ML-r2SCAN with HSE06 band edges gives a Pd$_2$Ga contact to BP(110) (remark: this method failed a lab check) an electron Schottky barrier of 1.32 eV.
ML-r2SCAN with HSE06 band edges gives a LaGa$_2$ contact to GaN(10$\bar{1}$0) (remark: this method failed a lab check) an electron Schottky barrier of 0.95 eV.
ML-r2SCAN with HSE06 band edges predicts that a Rh$_2$Sn contact to β-Ga$_2$O$_3$($\bar{2}$01) (remark: this method failed a lab check) has an electron Schottky barrier of 0.83 eV.
ML-r2SCAN with HSE06 band edges predicts that a Cu$_2$Sb contact to AlGaAs$_2$(001) (remark: this method failed a lab check) has an electron Schottky barrier of 1.01 eV.
ML-r2SCAN with HSE06 band edges predicts that a Gd$_5$Si$_3$ contact to BP(001) (remark: this method failed a lab check; 4f levels left out) has an electron Schottky barrier of 0.88 eV.
ML-r2SCAN with HSE06 band edges predicts that a WNi$_4$ contact to AlGaSb$_2$(001) (remark: this method failed a lab check) has an electron Schottky barrier of 0.56 eV.
ML-r2SCAN with HSE06 band edges predicts that a Zn contact to α-Ga$_2$O$_3$(0001) (remark: this method failed a lab check) has an electron Schottky barrier of 0.87 eV.
ML-r2SCAN with HSE06 band edges gives a W$_5$Si$_3$ contact to 4H-SiC(0001) (remark: this method failed a lab check) an electron Schottky barrier of 1.42 eV.
ML-r2SCAN with HSE06 band edges gives a FeCo$_2$Si contact to Si(110), with C segregated at the interface (remark: this method failed a lab check) an electron Schottky barrier of 0.53 eV.
ML-r2SCAN with HSE06 band edges predicts that a La$_2$Ni$_3$ contact to BeTe(110) (remark: this method failed a lab check) has an electron Schottky barrier of 1.21 eV.
ML-r2SCAN with HSE06 band edges gives a VSb$_2$ contact to CdZnTe$_2$(110) (remark: this method failed a lab check) an electron Schottky barrier of 0.81 eV.
ML-r2SCAN with HSE06 band edges gives a TaNi$_3$ contact to Si(111), with H segregated at the interface (remark: this method failed a lab check) an electron Schottky barrier of 0.56 eV.
ML-r2SCAN with HSE06 band edges predicts that CuAl on 4H-SiC(0001) (remark: this method failed a lab check) has an electron Schottky barrier of 1.44 eV.
ML-r2SCAN with HSE06 band edges gives NbGe2 on InGaP2(001) (remark: this method failed a lab check) an electron Schottky barrier of 0.84 eV.
ML-r2SCAN with HSE06 band edges gives a VFe contact to AlGaN$_2$(10$\bar{1}$0) (remark: this method failed a lab check) an electron Schottky barrier of 1.54 eV.
ML-r2SCAN with HSE06 band edges predicts that an Ag contact to GaN(0001) (remark: this method failed a lab check) has an electron Schottky barrier of 0.81 eV.
ML-r2SCAN with HSE06 band edges predicts that a WP$_2$ contact to AlGaN$_2$(000$\bar{1}$) (remark: this method failed a lab check) has an electron Schottky barrier of 1.33 eV.
ML-r2SCAN with HSE06 band edges predicts that Ti3Ir on c-BN(110) (remark: this method failed a lab check) has an electron Schottky barrier of 3.25 eV.
ML-r2SCAN with HSE06 band edges predicts that a MoN contact to β-Ga$_2$O$_3$(001) (remark: this method failed a lab check) has an electron Schottky barrier of 0.36 eV.
ML-r2SCAN with HSE06 band edges gives a Nb$_5$Sb$_4$ contact to InAs(110) (remark: this method failed a lab check) an electron Schottky barrier of -0.37 eV.
ML-r2SCAN with HSE06 band edges gives an Er$_3$Si$_5$ contact to diamond(100) (remark: this method failed a lab check; 4f levels left out) an electron Schottky barrier of 4.38 eV.
ML-r2SCAN with HSE06 band edges gives a Hf$_2$Ni contact to Ge(100) (remark: this method failed a lab check) an electron Schottky barrier of 0.46 eV.
ML-r2SCAN with HSE06 band edges gives TiZn2 on 4H-SiC(000-1) (remark: this method failed a lab check) an electron Schottky barrier of 1.33 eV.
ML-r2SCAN with HSE06 band edges gives Y5Sn3 on AlP(110) (remark: this method failed a lab check) an electron Schottky barrier of 0.46 eV.